compound	space group	theory	result
Rb2CdV2O6Cl2	Cm	ML-r2SCAN shifted to the HSE06 gap	Δn(589 nm) 0.111
CaSnF4	P4/nmm, No. 129	ML-HSE06 hybrid DFT	estimated E_g^dir 4.46 eV